# Output of a DFT surrogate (not simulated directly)

[ML-r²SCAN+rVV10 with HSE06 band edges] film of Ia-3 lanthanum oxide (110) on P6₃/mmc barium nickelate (10-10): electron barrier from BaNiO₃ into La₂O₃ = 2.56 eV
[ML-r²SCAN] Pt₁₃Ga₆Zn₃Ce₁₀ in Fmmm: interconnect figure of merit ρλ = 27.8 ×10⁻¹⁶ Ω m²
[ML-r²SCAN+rVV10] ordered Mg₀.₅Cd₀.₅Se₀.₅S₀.₅ in R3m: isochoric specific heat capacity (298 K) = 0.372 J/(g K)
[ML-r²SCAN+SOC] Cd₃CaPS₃F₄ in C2/c: coefficient α of the linear-in-k spin splitting in the conduction band = 0.0000 eV Å
[ML-r²SCAN] Pt15Ag4Sb in P4/mmm: ρλ along the most favorable axis = 9.5 ×10⁻¹⁶ Ω m²
[ML-r²SCAN] Nb₂O₅ (niobium pentoxide) in Cmcm: Fröhlich polaron coupling constant for holes = 3.7
[ML-r²SCAN+rVV10 with HSE06 band edges] film of R-3m Ba₃Nb₂O₈ (01-12) on P3₁21 boron oxide (01-11): electron barrier from B₂O₃ into Ba₃Nb₂O₈ = -1.25 eV
[ML-r²SCAN] FeH₃ (iron trihydride) in P6₃/mmc, (10-10)-oriented surface: directionally averaged tensile surface stress = 0.89 N/m
[ML-r²SCAN] Fe₁₂Sr in I4/mmm: electronic density of states at the Fermi level N(E_F) = 0.707 per eV per atom
[ML-r²SCAN] Au₂AgPd₃ in P4/mmm: imaginary part of the dielectric constant due to interband transitions at 0.75 eV = 26.1
[ML-r²SCAN+rVV10 with HSE06 band edges] CdSnAs₂ (cadmium tin arsenide) in I-42d, Cd_Sn, optimal growth conditions for forming the defect (remark: further charges may be stable): formation energy at the VBM for charge state -1 = 1.54 eV
[ML-r²SCAN+rVV10] ordered TaTe₂Se₂Mo₀.₄W₀.₆ in R3m: elastic tensor component C13 = 11 GPa
[ML-r²SCAN+rVV10] Sc₂Ba₂Sb₂P in I4/mmm (remark: probably metallic, and in good metals electrons carry most of the heat): minimum phonon thermal conductivity = 0.485 W/(m·K)
[ML-r²SCAN] SnPt₂Ca₅ in I4/mcm: hyperbolic spectral bandwidth Δ(ħω) = 0.000 eV
[ML-r²SCAN+rVV10] Li6H34B20N2O2 in P-1: atomic volume = 8.30 Å^3/atom
[ML-r²SCAN] Pd₄Ir₂Cu₆Ga₂Ti in Pm: imaginary part of the dielectric constant due to interband transitions at 2 eV = 24.9